ML-r²SCAN+rVV10 shifted to the HSE06 gap predicts that K3Ba2US6 (space group C2/m) has a direct absorption onset at α = 1 μm⁻¹ of 3.44 eV.